Predictions of a model fitted to DFT for possibly hypothetical materials.

ML-r2SCAN and HSE06 gives CrBeBi₃S₇ (P6₃) a strongest infrared line of 336 cm-1. ML-r2SCAN+U and HSE06 predicts that RbFe3(SO4)2(OH)6 (R-3m) has a strongest infrared line of 1802 cm-1.